orthorhombic CsBa$_2$Mg$_4$Ge$_4$Au$_{11}$ (Cmcm) by ML-DFT (PBEsol) -> volume 22 Å³/atom